1. LaAl<sub>3</sub>B<sub>4</sub>O<sub>12</sub> (R32, #155), point defect Al<sub>La</sub>: ML-r2SCAN with HSE06 band edges (remark: further charges may be stable) transition level ε(0/-) measured from the VBM 5.80 eV
2. NiCoB (Fmmm, #69), (111) surface plane: ML-DFT-PBEsol work function 4.83 eV
3. amorphous Mg<sub>0.6</sub>Hf<sub>0.4</sub>O<sub>1.4</sub> gate dielectric on In<sub>2</sub>AsP: ML-r2SCAN with hybrid band edges (remark: a learned potential made the glass; this method failed a lab check) conduction band offset (Mg<sub>0.6</sub>Hf<sub>0.4</sub>O<sub>1.4</sub> relative to In<sub>2</sub>AsP) 2.94 eV
4. Cs2(NO2)(NO3) (Ima2), (010) surface: ML-DFT (r2SCAN) surface energy γ 0.16 J/m2
5. Cs<sub>3</sub>AtS<sub>4</sub>(SF)<sub>2</sub>·3H<sub>2</sub>O (C2/c, #15): ML-r2SCAN and HSE06 ε<sub>∞</sub> 3.00
6. Bi<sub>2</sub>S<sub>3</sub> (100)/cubic ZnS (100) stack: ML-r2SCAN+rVV10 (remark: this method failed a lab check) ideal work of separation (W<sub>sep</sub>) 0.44 J/m2
7. LaH<sub>2</sub> (111)/InGaO<sub>3</sub> (10-12) interface: ML-r2SCAN+rVV10 with HSE06 band edges (remark: this method failed a lab check) n-type barrier height -0.47 eV
8. NbPd (P2/m), (111) surface: ML-DFT (r2SCAN) work function 4.48 eV